Surrogate-model predictions

Calculations on fcc Cu(110) deposited on monoclinic SrNb2O6(010) with surrogate r2SCAN+rVV10 (remark: this method failed a lab check: work of separation) yield a W_sep of 1.08 J/m^2.
Calculations on Rh(111) in contact with ZrC(001) (rock salt structure) with surrogate r2SCAN+rVV10 (remark: this method has passed no lab check, and failed one on pairs that react) yield a W_sep of 3.66 J/m^2.
With surrogate r2SCAN+rVV10, we obtain for α2-Ti3Al(10-10) deposited on β′-NbRu(101) a W_sep of 4.47 J/m^2.
Calculations on Cmcm YGe3(021) on Fm-3m Pt(110) with surrogate r2SCAN+rVV10 yield a W_sep of 4.3 J/m^2.
With surrogate r2SCAN+rVV10, we obtain for cubic LaH2(111) deposited on 1T-PtTe2(0001) a W_sep of 1.8 J/m^2.
With surrogate r2SCAN+rVV10, we obtain for Fm-3m HoS(100) on R-3m NaLuS2(0001) (remark: this method failed a lab check: work of separation) a W_sep of 0.55 J/m^2.
Calculations on hexagonal CdSe(0001)A deposited on chalcopyrite-type CuPN2(100) with surrogate r2SCAN+rVV10 yield a W_sep of 1.43 J/m^2.
Calculations on CsCl-type LiTl(110) deposited on L12 NbIr3(110) with surrogate r2SCAN+rVV10 yield a W_sep of 3.26 J/m^2.